Surrogate-model predictions

Pbca HfO2(011) on R-3c InF3(01-12) by ML-predicted r2SCAN+rVV10 -> W_sep 1.4 J m-2
orthorhombic BaPd(010) on top of cubic yttrium phosphide (100) by ML-predicted r2SCAN+rVV10 -> W_sep 0.7 J m-2
La(001) on ZrO2(210) (polar orthorhombic hafnia structure) by ML-predicted r2SCAN+rVV10 (remark: this method failed a lab check: a work of adhesion's change between two substrates) -> W_sep 1.7 J m-2
monoclinic Ta₂Te₃(201̄) on top of trigonal zirconium ditelluride (0001) by ML-predicted r2SCAN+rVV10 -> W_sep 0.3 J m-2
rhombohedral nickel subsulfide (101̄1) on top of cubic aluminum arsenide (100) by ML-predicted r2SCAN+rVV10 (remark: this method failed a lab check: work of separation) -> W_sep 1.5 J m-2
rhombohedral molybdenum diboride (011̄2) on top of hexagonal magnesium(0001) by ML-predicted r2SCAN+rVV10 -> W_sep 2.6 J m-2
cubic carbon(111) on top of tetragonal manganese(II) fluoride (100) by ML-predicted r2SCAN+rVV10 -> W_sep 1 J m-2
half-Heusler TaRuSb(100) on top of cation-ordered rock-salt lithium orthoniobate (100) by ML-predicted r2SCAN+rVV10 -> W_sep 0.9 J m-2
cubic LaRu₂(100) on top of tetragonal MnIr(112) by ML-predicted r2SCAN+rVV10 -> W_sep 4.2 J m-2
tetragonal iron palladium (101) on top of tetragonal copper dialuminide (110) by ML-predicted r2SCAN+rVV10 -> W_sep 3.7 J m-2
Sr(001) on Zr-ended Zr2SnC(0001) (211 MAX structure) by ML-predicted r2SCAN+rVV10 (remark: this method has passed no lab check, and failed one on pairs that react) -> W_sep 1.6 J m-2
Zn(0001) on Hf-ended SrHfO3(010) (orthorhombic perovskite structure) by ML-predicted r2SCAN+rVV10 (remark: this method failed a lab check: a work of adhesion's change between two substrates) -> W_sep 0.8 J m-2